* tetragonal Sr3SiO5(110) covered by cubic K2SiF6(111): ML-r2SCAN+rVV10 with HSE06 band edges VBM of K2SiF6 relative to Sr3SiO5 -5.52 eV
* hexagonal ZnS(0001)A [4H polytype] covered by orthorhombic CuSbS2(001), lattice match 2: ML-r2SCAN+rVV10 with HSE06 band edges VBM of CuSbS2 relative to ZnS 1.08 eV
* I-42d CdSiAs2(101) on Pnma LaScO3(100): ML-r2SCAN+rVV10 with HSE06 band edges VBM of CdSiAs2 relative to LaScO3 2.62 eV
* Fm-3m AgCl(110) on P63mc PbI2(0001) [4H polytype]: ML-r2SCAN+rVV10 with HSE06 band edges VBM of AgCl relative to PbI2 0.59 eV